According to ML-r²SCAN, orthorhombic Y₆Ru₅Sr (Immm) has an unscreened plasma frequency of 3.98 eV. According to ML-r2SCAN+rVV10 with HSE06 band edges, Mn on Fe's site in K3Fe2As3 (P21/m) (remark: further charges may be stable) has a donor level (+1/0) above Ev of 0.33 eV.